Machine-learning estimates, not calculations

At the ML-estimated HSE06 level, migration of the S$_\text{O}$–V$_\text{O}$ pair in rhombohedral lithium metatantalate (R3c) (doubly positive) shows a migration barrier of 2.03 eV.
At the ML-estimated HSE06 level, the (C$_\text{Hf}$ + Re$_\text{Zr}$) complex in hafnium zirconate (HfZrO$_{4}$) (Pc) (modeled as an ordered alloy) (remark: shallow levels aren't counted) shows a (-3/-2) level relative to the valence band maximum of 4.6 eV.
At the ML-HSE06 level, C on Te's site next to Re on Zn's site in ZnTe (F-43m) (remark: shallow levels aren't counted) shows a (-2/-1) level relative to the valence band maximum of 1.9 eV.
According to ML-predicted HSE06, C on Zr's site next to interstitial N in ZrSiO4 (I41/amd) has a pair binding energy (neutral defects, energy cost of separating the pair) of 2.25 eV.
According to surrogate HSE06, the (Se$_\text{O}$ + Mn$_\text{i}$) complex in wurtzite zinc monoxide has a pair binding energy (Se$_\text{O}^{×}$ + Mn$_\text{i}^{•}$ -> (Se$_\text{O}$-Mn$_\text{i}$)$^{•}$, energy cost of separating the pair) of 0.18 eV.
According to estimated HSE06, the (Ga$_\text{C}$ + N$_\text{C}$) complex in 4H-carborundum (P6$_{3}$mc) (remark: shallow levels aren't counted) has a (+1/+2) level relative to the valence band maximum of 0.22 eV.
At the ML-predicted HSE06 level, the (B$_\text{Ga}$ + Zr$_\text{Ga}$) complex in zincblende gallium(III) antimonide (F$\bar{4}$3m) shows a pair binding energy (neutral defects, energy cost of separating the pair) of 0.05 eV.
According to ML-estimated HSE06, the (Sn$_\text{Hf}$ + C$_\text{i}$) complex in monoclinic hafnium(IV) oxide has a pair binding energy (Sn$_\text{Hf}^{×}$ + C$_\text{i}^{••}$ -> (Sn$_\text{Hf}$-C$_\text{i}$)$^{••}$, energy cost of separating the pair) of 0.57 eV.